Output of a DFT surrogate for known or invented materials (not simulated directly):

## Pm-3m AuZn(110)/P63/mmc holmium(10-10) interface
ML-r²SCAN+rVV10 results
contact potential: 1.43 eV

## Fm-3m scandium monosulfide (100)/C2/m niobium ditelluride (20-1) interface
ML-r²SCAN+rVV10 results
contact potential: -2.23 eV

## Pnma nickel germanide (011)/P4/mmm titanium aluminide (101) interface
ML-r²SCAN+rVV10 results
contact potential: 0.29 eV

## P21/m molybdenum ditelluride (001)/Cmc21 tungsten diphosphide (021) interface, lattice match 4
ML-r²SCAN+rVV10 results
contact potential: -0.32 eV

## I4/mcm Cr5B3(112) on Imm2 Cu2GeTe3(101)
ML-r²SCAN+rVV10 results
contact potential: 0.31 eV

## Pm-3m MgPd(111)/I4/mmm TiGa3(001) interface
ML-r²SCAN+rVV10 results
contact potential: 0.07 eV

## I4/mcm Zr2Ni(110)/Pm-3m BaMoO3(100) interface
ML-r²SCAN+rVV10 results
contact potential: 0.13 eV

## C2/m Ti8Se3(20-1)/Fm-3m copper(111) interface, lattice match 3
ML-r²SCAN+rVV10 results
contact potential: -1.22 eV

## Pa-3 palladium diarsenide (110)/P-6m2 niobium nitride (10-10) interface
ML-r²SCAN+rVV10 results
contact potential: -0.79 eV

## P4/mmm TaRu(111) on Im-3m Nb(110)
ML-r²SCAN+rVV10 results
contact potential: -0.15 eV

## Fm-3m aluminum(111)/R-3m PdCoO2(01-12) interface
ML-r²SCAN+rVV10 results
contact potential: -0.91 eV

## R-3c titanium(III) oxide (01-12)/Fm-3m palladium(100) interface
ML-r²SCAN+rVV10 results
contact potential: -2.20 eV